{"compound": "TiMnNb7GaC6", "space_group": "P-6m2", "method": "ML-r2SCAN", "real part of the dielectric function at 633 nm": 3.9}
{"compound": "AgAlSc", "space_group": "P6₃/mmc", "method": "ML-r2SCAN", "real part of the dielectric function at 633 nm": -5.8}
{"compound": "La8Zr2Zn5Ag6Mo", "space_group": "P4/mmm", "method": "ML-r2SCAN", "real part of the dielectric function at 633 nm": -5.9}
{"compound": "CCuGa₃", "space_group": "Pm-3m", "method": "ML-r2SCAN", "real part of the dielectric function at 633 nm": 2.4}
{"compound": "TiS", "space_group": "P21/m", "method": "ML-r²SCAN+rVV10", "real part of the dielectric function at 633 nm": 0.3}
{"compound": "HfPd7Cr2", "space_group": "I4/mmm", "method": "ML-r2SCAN", "real part of the dielectric function at 633 nm": 3.3}
{"compound": "Ga₂Ir₂Ni₂RuTi", "space_group": "P-4m2", "method": "ML-r2SCAN", "real part of the dielectric function at 633 nm": 8.7}
{"compound": "Cu₅HfPd₆", "space_group": "Cmmm", "method": "ML-r2SCAN", "real part of the dielectric function at 633 nm": -2.2}
{"compound": "B₂Ni₂RhTe", "space_group": "Cmmm", "method": "ML-r2SCAN", "real part of the dielectric function at 633 nm": 1.5}
{"compound": "Ti₆WZn", "space_group": "Cmmm", "method": "ML-r2SCAN", "real part of the dielectric function at 633 nm": -0.2}
{"compound": "Au₁₂Ca₂Pd₅", "space_group": "R-3m", "method": "ML-r2SCAN", "real part of the dielectric function at 633 nm": -5.4}
{"compound": "La2Zr4Ni6Sn5", "space_group": "P1", "method": "ML-r2SCAN", "real part of the dielectric function at 633 nm": 8.8}
{"compound": "InPt₂SnTi", "space_group": "P2₁/m", "method": "ML-r2SCAN", "real part of the dielectric function at 633 nm": 4.4}
{"compound": "AgPtTi₆", "space_group": "Amm2", "method": "ML-r2SCAN", "real part of the dielectric function at 633 nm": -3.8}
{"compound": "Al₆LaPt₄", "space_group": "P-6m2", "method": "ML-r2SCAN", "real part of the dielectric function at 633 nm": -6.4}
{"compound": "O₇Pd₂Sr₃", "space_group": "I4/mmm", "method": "ML-r2SCAN", "real part of the dielectric function at 633 nm": 1.9}